Every entry in this file is a machine-learned estimate of what the listed functional would return, not a calculated or measured result. Some random noise has been added.

The ML-predicted HSE06 data give the pair dissociation energy (energy needed to split the neutral pair into isolated neutral defects) for a single Y atom replacing B paired with interstitial Zn at nearest-neighbour distance in BAs as about 1.6 eV.
ML-predicted HSE06 | one Mo atom in place of a host Ga atom and As substituting for Ga on neighbouring sites in β-Ga2O3 (remark: all defects neutral) | pairwise binding energy | 0.0 eV
In this work, the pair binding energy (energy of the isolated neutral defects minus that of the neutral pair) for the nearest-neighbour configuration of interstitial Li and an interstitial Au atom in La2O3 (P-3m1) at the ML-predicted HSE06 level is 4.0 eV.
The ML-predicted HSE06 prediction for the binding energy (cost of moving the two defects far apart, all species neutral) of the Ti interstitial paired with S at an interstitial site at nearest-neighbour distance in AlAs is 1.8 eV.
